# Neural-network predictions for known or invented materials (not calculations)

At the ML-DFT-r2SCAN level, a dilute Mo dopant in hexagonal Hf (space group #194) shows an E_sol relative to the pure solute element of 1.2 eV.

At the ML-r²SCAN+rVV10 with HSE06 band edges level, the C15 YNi2 (110)/orthorhombic MoO3 (100) interface (remark: this method failed a lab check) shows a Schottky barrier to the conduction band of 0.1 eV.

At the ML-DFT-r2SCAN level, Mg2Ag3Bi3Sb2Pd (space group P-6) shows a G of 15 GPa.

According to ML-r²SCAN+U, monoclinic MgHfNb2O8 (space group #7) has a predicted E_gap of 3.9 eV.

At the ML-DFT-HSE06 level, orthorhombic Al10Ge2O19 (space group #36) shows a predicted E_gap of 4.9 eV.

According to ML-r²SCAN+rVV10, monoclinic C6H6Br3N (space group #11) has an average electron effective mass of 3 mₑ.

According to ML-DFT-r2SCAN, hexagonal Ti9Al2Mo3Os3W (space group #194) has an E_form of -0.4 eV atom⁻¹.

At the ML-r²SCAN+rVV10 with HSE06 band edges level, the trigonal V6C5 (0001)/tetragonal ZrO2 (001) interface (remark: this method failed a lab check) shows a Schottky barrier to the conduction band of 1.2 eV.

At the ML-DFT-r2SCAN level, a dilute Ge dopant in fcc Cu shows an E_sol relative to the pure solute element of 0.1 eV.

At the ML-DFT-HSE06 level, a Zr-on-Nd substitution (ZrNd) in tetragonal NdOCl (space group #129) (remark: further charges may be stable; 4f levels left out) shows a (0/-) level relative to the valence band maximum of 6.0 eV.

At the ML-DFT-r2SCAN level, a dilute Ca solute in Zn (space group Fm-3m) shows an E_sol relative to the pure solute element of 0.0 eV.

According to ML-DFT-r2SCAN, IrTi on amorphous SiO2 (remark: a learned potential made the glass) has a work per unit area to separate the interface without relaxation of 2.0 J m-2.